Formula	Space group	Case	Theory	Result
IrNiTl2	Cmcm, #63	-	ML-r2SCAN	cohesive energy 3.72 eV per atom
NiTiZn2	P4/mmm, #123	-	ML-r2SCAN	ρλ along the most favorable axis 9.9 ×10⁻¹⁶ Ω m²
CuS7SiSm3	P63, #173	-	an ML model of an independent-particle absorption spectrum (r2SCAN+rVV10, shifted to HSE06's gap)	refractive index at a wavelength of 589 nm 2.71
Ba2BiFrTe4	P2/m	-	ML-r2SCAN+rVV10	average sound velocity 1.78 km/s
Br9Li3Sb2	P-3m1, #164	-	ML-r2SCAN+rVV10 and r2SCAN	valence-band Fröhlich constant 4.7
CaSe2Sr	R-3m, #166	at T = 300 K	ML-r2SCAN	median mean free path Λ of thermal energy carriers 27.1 nm
Ag3InLa2Mg4	P-4m2, #115	-	ML-r2SCAN	Young modulus 36.3 GPa
FMgScTe2	P4/mmm, #123	-	ML-r2SCAN+rVV10	average sound velocity 2.98 km/s